Surrogate-model predictions for known or invented materials (not calculations).

With ML-r2SCAN+rVV10, we obtain for Fm-3m Mg2Sn(110) on P21/c Ba2TiO4(001) (remark: this method failed a lab check) an ideal work of separation of 0.9 J m-2. With ML-r²SCAN, we obtain for BiGaO2(CO3) [Pnma, no. 62] a hole eff. mass of 2.4 m_e. Calculations on the (01-1) face of AuTeCl7 [P-1, no. 2] with ML-r2SCAN+rVV10 yield a specific surface energy of 0.1 J m-2. Calculations on a-SiAsTeSe (atomic ratio Si:As:Te:Se = 31:5:11:53) with ML-r2SCAN+rVV10 (remark: a learned potential made the glass) yield a dens. of 3.5 g/cc. Calculations on the Cl_O defect in InAlO3 [P6_3/mmc, no. 194] (in the growth that favours it most) with ML-r2SCAN with HSE06 band edges (remark: further charges may be stable) yield a defect formation energy E^f for a mid-gap Fermi level of 2.0 eV. With ML-r2SCAN with HSE06 band edges, we obtain for N on Si's site in FeSiN2 [Pna21] (remark: further charges may be stable) a (0/+) donor level above the valence band of 1.0 eV. With ML-r²SCAN, we obtain for the Mn3In–amorphous HfO2 interface (remark: a learned potential made the glass; this method failed a lab check) an effective workfunction Φ_eff of 4.1 eV. Calculations on barium aluminate (BaAl2O4) [P2_1, no. 4] with ML-r2SCAN+U yield a ΔHf of -3.4 eV atom⁻¹. Calculations on Fe5CoB2W2 [P-62m, no. 189] with ML-r2SCAN, quasi-harmonic to first order yield an average linear CTE at 300 K (r2SCAN) of 8 ppm/K. Calculations on a-SiAsSe (atomic ratio Si:As:Se = 6:14:80) with an ML model of a learned potential yield a dens. of 4.0 g/cc. With ML-r2SCAN+U, we obtain for Na4MnO4 [P-42_1c, no. 114] a ΔHf of -1.7 eV atom⁻¹. With an ML model of a dielectric-dependent hybrid + SOC, we obtain for the KTa0.25Sb0.75O3/BaTi0.25Ge0.75O3 heterojunction, coherently strained to (001)-oriented CaZrO3 (remark: this method failed a lab check) a CBO (BaTi0.25Ge0.75O3 − KTa0.25Sb0.75O3) of 0.7 eV. With ML-r2SCAN with HSE06 band edges, we obtain for the C_N defect in Hf2ON2 [I4/mmm, no. 139] (remark: further charges may be stable) a (-/0) acceptor level above the valence band of 1.1 eV. Calculations on cubic CdS (100) covered by cubic LaCd (100) with ML-r2SCAN+rVV10 (remark: this method failed a lab check) yield an ideal work of separation of 2.8 J m-2. Calculations on TaAgB6S12 [P2_1/c, no. 14] with ML-r²SCAN yield an ε∞ (r2SCAN) of 6.6. Calculations on the (103) face of PrAg2Nb2 [I4/mmm, no. 139] with ML-r2SCAN+rVV10 yield a specific surface energy of 1.6 J m-2.